Wherever a method is named below, the value is a machine-learned estimate of what it would give, not a calculation or measurement. Some random noise has been added.

For the pair binding energy (positive means attraction) for neutral defects of a Fe–O defect pair (Fe_i–O_i) in 4H-silicon carbide (P63mc), surrogate HSE06 yields about 2.3 eV.
With surrogate HSE06, the pair binding energy (neutral pair from neutral constituents, energy released on pairing) for the (H_Se–Au_W) defect complex in 2H-WSe2 (P63/mmc, hexagonal) is 1.4 eV.
Going by surrogate HSE06, the binding energy (positive if they attract) (between neutral defects) for interstitial Cr next to interstitial N in diamond-cubic Ge (Fd-3m) should be 2.6 eV.
The surrogate HSE06 E_bind (positive = bound) for neutral defects for the Te–W complex (Te_O–W_Zr) in tetragonal ZrSiO4 (I4_1/amd, no. 141) is about 1.7 eV.
Q: What is the surrogate r²SCAN dopant segregation energy for an extra W atom between lattice sites located at the SiGe(110)/TaSi2 boundary (remark: an idealized interface)? A: about -3.5 eV.
